ML-r2SCAN+rVV10 predicts that the arsenene monolayer/ZrN (100) interface has an unrelaxed work of adhesion of 1.34 J/m².
ML-r2SCAN+rVV10 predicts that monolayer GaTe on Rh(100) has an unrelaxed work of adhesion of 1.64 J/m².
ML-r2SCAN+rVV10 gives the HfS₂ monolayer/Au (111) interface an unrelaxed work of adhesion of 0.53 J/m².
ML-r2SCAN+rVV10 gives the ZrSe₂ monolayer/Ag (100) interface an unrelaxed work of adhesion of 0.85 J/m².
ML-r2SCAN+rVV10 gives monolayer InSe on Ag(111) an unrelaxed work of adhesion of 0.59 J/m².
ML-r2SCAN+rVV10 gives the SnS monolayer/Sb (0001) interface an unrelaxed work of adhesion of 0.35 J/m².
ML-r2SCAN+rVV10 gives the MoSSe monolayer (Se side down)/In (101) interface an unrelaxed work of adhesion of 0.44 J/m².
ML-r2SCAN+rVV10 predicts that the MoSSe monolayer (Se side down)/Al (111) interface has an unrelaxed work of adhesion of 0.41 J/m².
ML-r2SCAN+rVV10 predicts that monolayer Bi2Se3 on Os(0001) has an unrelaxed work of adhesion of 2.55 J/m².
ML-r2SCAN+rVV10 gives the GaTe monolayer/Ti (101̄0) interface an unrelaxed work of adhesion of 4.41 J/m².
ML-r2SCAN+rVV10 predicts that the ZrS₂ monolayer/Ni (100) interface has an unrelaxed work of adhesion of 2.08 J/m².
ML-r2SCAN+rVV10 gives the TiS₃ monolayer/Re (101̄0) interface an unrelaxed work of adhesion of 5.09 J/m².
ML-r2SCAN+rVV10 gives the SnS monolayer/Al (111) interface an unrelaxed work of adhesion of 0.54 J/m².
ML-r2SCAN+rVV10 predicts that the MoSe₂ monolayer/Pd (110) interface has an unrelaxed work of adhesion of 1.47 J/m².
ML-r2SCAN+rVV10 gives the ZrNCl monolayer/AuIn₂ (111) interface an unrelaxed work of adhesion of 0.29 J/m².
ML-r2SCAN+rVV10 predicts that the PtSe₂ monolayer/NbS₂ interface has an unrelaxed work of adhesion of 0.32 J/m².
ML-r2SCAN+rVV10 predicts that the SnSe monolayer/Sb (0001) interface has an unrelaxed work of adhesion of 0.37 J/m².
ML-r2SCAN+rVV10 gives the GaSe monolayer/TaC (100) interface an unrelaxed work of adhesion of 0.61 J/m².
ML-r2SCAN+rVV10 predicts that the HfS₂ monolayer/Au (110) interface has an unrelaxed work of adhesion of 0.72 J/m².
ML-r2SCAN+rVV10 predicts that the PbI₂ monolayer/Ta (110) interface has an unrelaxed work of adhesion of 2.30 J/m².
ML-r2SCAN+rVV10 predicts that monolayer α-In2Se3 (tetrahedral In down) on Ru(0001) has an unrelaxed work of adhesion of 2.20 J/m².
ML-r2SCAN+rVV10 predicts that the α-In₂Se₃ monolayer (octahedral In down)/Td-MoTe₂ interface has an unrelaxed work of adhesion of 0.27 J/m².
ML-r2SCAN+rVV10 gives the WSe₂ monolayer/TaSe₂ interface an unrelaxed work of adhesion of 0.32 J/m².
ML-r2SCAN+rVV10 predicts that the BiOI monolayer/WSi₂ (110) interface has an unrelaxed work of adhesion of 0.60 J/m².
ML-r2SCAN+rVV10 predicts that the MoSSe monolayer (S side down)/Nb (110) interface has an unrelaxed work of adhesion of 2.16 J/m².
ML-r2SCAN+rVV10 predicts that the PtS₂ monolayer/As (011̄2) interface has an unrelaxed work of adhesion of 0.37 J/m².
ML-r2SCAN+rVV10 gives the GeS monolayer/CoSi₂ (110) interface an unrelaxed work of adhesion of 1.81 J/m².
ML-r2SCAN+rVV10 gives the GaSe monolayer/Au (111) interface an unrelaxed work of adhesion of 0.50 J/m².
ML-r2SCAN+rVV10 gives the GaSe monolayer/Cd (0001) interface an unrelaxed work of adhesion of 0.34 J/m².
ML-r2SCAN+rVV10 predicts that monolayer SnSe on Ni(100) has an unrelaxed work of adhesion of 2.90 J/m².
ML-r2SCAN+rVV10 gives the MoSi₂N₄ monolayer/Ni (100) interface an unrelaxed work of adhesion of 0.80 J/m².
ML-r2SCAN+rVV10 gives monolayer Bi2Se3 on HfSiS an unrelaxed work of adhesion of 0.30 J/m².